* GaAsP (P content 81.25%)–Al0.375Ga0.625As0.0625P0.9375 heterointerface, coherently strained to (001)-oriented Al0.25Ga0.75As: ML-HSE06 + spin-orbit coupling (remark: this method failed a lab check) electron barrier from the first layer into the second -0.14 eV
* In0.75Ga0.25P/In0.75Al0.25P on InP(110): ML-HSE06 + spin-orbit coupling (remark: this method failed a lab check) electron barrier from the first layer into the second 0.27 eV
* MgSe/Zn0.5Mg0.5Te on AlAs(110): ML-HSE06 + spin-orbit coupling (remark: this method failed a lab check) electron barrier from the first layer into the second 0.09 eV
* In0.3125Al0.6875N/In0.25Al0.6875Ga0.0625N on GaN(0001): ML-HSE06 + spin-orbit coupling (remark: this method failed a lab check) electron barrier from the first layer into the second 0.26 eV
* CdSTe (Te content 12.5%)–AlGaSb (Al content 62.5%) heterointerface, coherently strained to (001)-oriented In0.625Ga0.375As: ML-HSE06 + spin-orbit coupling (remark: this method failed a lab check) electron barrier from the first layer into the second 1.00 eV
* InAs–Al0.5625Ga0.4375As0.4375Sb0.5625 heterointerface, coherently strained to (001)-oriented GaAs: ML-HSE06 + spin-orbit coupling (remark: this method failed a lab check) electron barrier from the first layer into the second 0.86 eV
* InAsP (P content 43.75%)–In0.3125Al0.4375Ga0.25As heterointerface, coherently strained to (001)-oriented GaAs: ML-HSE06 + spin-orbit coupling (remark: this method failed a lab check) electron barrier from the first layer into the second 0.55 eV
* InAlAs (In content 62.5%)–InAsP (P content 62.5%) heterointerface, coherently strained to (001)-oriented InP: ML-HSE06 + spin-orbit coupling (remark: this method failed a lab check) electron barrier from the first layer into the second -0.23 eV